Machine-learning estimates for possibly hypothetical materials.

When V2Ga6TeS10 (space group I4/m) is calculated with ML-r²SCAN+rVV10, the formation energy is -0.84 eV/atom. When a (0 0 1) slab of ScZrSn (space group P4/nmm) is calculated with ML-r²SCAN, the work function is 3.35 eV. We ran ML-HSE on amorphous Ge26Te44Se30 (remark: a learned potential made the glass) and found that its estimated gap without tail states is 1.57 eV. We ran ML-r²SCAN+rVV10 on ZnSiN2(010) (Pna2_1) on ZnSnAs2(100) (I-42d) (remark: this method failed a lab check) and found that its work of separation is 1.08 J/m². We ran ML-r²SCAN on Al3FeHg9Au4 (space group P2_1) and found that its formation energy is 0.00 eV/atom. When substitutional Li on the Be site in ordered BeSiAs0.5P1.5 (space group C2) is calculated with ML-HSE (remark: further charges may be stable), the transition level above valence band (0/-1) is 0.06 eV. We ran ML-r²SCAN+rVV10 with HSE06 band edges on monolayer WSSe (S side down) on NiSi2(110) (remark: this method failed a lab check) and found that its electron barrier is 0.87 eV. When Sr and At on each other's sites in Fr2SrCdAt6 (space group P21/c) (charge: 0) is calculated with ML-r²SCAN, the energy to exchange two nearby atoms is 3.30 eV. We ran ML-r²SCAN on HfCuSi (space group Pnma) and found that its formation energy is -0.65 eV/atom. When the HgMgSe (Hg fraction 0.3125)–In0.5Al0.375Ga0.125As heterointerface on a (001) AlP0.25Sb0.75 substrate is calculated with ML-HSE06 + spin-orbit coupling (remark: this method failed a lab check), the hole barrier from the first layer into the second is -0.94 eV. When amorphous Si41Al38Mg21 oxide is calculated with an ML model of a learned potential, the density is 2.58 g/cm³. We ran ML-r²SCAN on Mn13Co4Ni2Ge8 (space group P-4m2) and found that its formation energy is -0.24 eV/atom.